Surrogate-model predictions for real and hypothetical materials (not simulated directly):

Q: What does ML-r2SCAN give for SrAgPtSn2 (I-4m2)?
A: The unscreened Drude plasma energy is 5.29 eV.

Q: What does ML-r2SCAN give for Y6Rh5Zn (Cmmm)?
A: The unscreened Drude plasma energy is 4.20 eV.

Task: estimate the ML-r2SCAN result for LaRhPtP2 (P4/nmm).
Answer: unscreened Drude plasma energy 3.51 eV

Q: What does ML-r2SCAN give for Sr2CaAlGe2 (Amm2)?
A: The unscreened Drude plasma energy is 2.30 eV.